Values estimated by a neural network for known or invented materials (not first-principles results):

compound & method & remark & electron barrier [eV] \\
\hline
In(001) [I4/mmm] on Ba₃In₂O₆(001) [I4/mmm] & ML-r2SCAN+rVV10 with HSE06 band edges & this method failed a lab check & -0.4 \\
Fddd TiSi2(001) on I-42d CuInTe2(001), fit 3 & ML-r2SCAN+rVV10 with HSE06 band edges & this method failed a lab check & 0.6 \\
Ni₂Si(100) [Pnma] on YNiSb(110) [F4̄3m] & ML-r2SCAN+rVV10 with HSE06 band edges & this method failed a lab check & 0.3 \\
Ni₃P(110) [I4̄] on YScO₃(100) [Pnma] & ML-r2SCAN+rVV10 with HSE06 band edges & this method failed a lab check & 3.0 \\
V₂AlC(0001) [P6₃/mmc] on Cr₂O₃(0001) [R3̄c] & ML-r2SCAN+rVV10 with HSE06 band edges & this method failed a lab check & 1.2 \\
Re(0001) [P6₃/mmc] on HfS₂(0001) [P3̄m1] & ML-r2SCAN+rVV10 with HSE06 band edges & this method failed a lab check & 0.2 \\
ZrH₂(101) [I4/mmm] on PbTiO₃(100) [Pm3̄m] & ML-r2SCAN+rVV10 with HSE06 band edges & this method failed a lab check & 0.1 \\
MoP(0001) [P6̄m2] on 4H SiC(0001)A & ML-r2SCAN+rVV10 with HSE06 band edges & this method failed a lab check & 1.6 \\
CuTe(001) [Pmmn] on ScAl₃N₄(010) [Cm] [wurtzite (11-20)] & ML-r2SCAN+rVV10 with HSE06 band edges & this method failed a lab check & 3.5 \\
V(110) [Im3̄m] on CaMoO₄(101) [I4₁/a] & ML-r2SCAN+rVV10 with HSE06 band edges & this method failed a lab check & 0.3 \\
NbP(001) [I4₁md] on BAs(111)B [F4̄3m] & ML-r2SCAN+rVV10 with HSE06 band edges & this method failed a lab check & 1.3 \\
I41/amd Mo2N(101) on Pnma Ba3GeO(010) & ML-r2SCAN+rVV10 with HSE06 band edges & this method failed a lab check & 0.6 \\